non-crystalline Y37.6Te2O60.4 by ML-r²SCAN (remark: a learned potential made the glass) → zero-frequency dielectric constant 18.5
amorphous Mg61Hf39 oxide by ML-r²SCAN (remark: a learned potential made the glass) → zero-frequency dielectric constant 14.6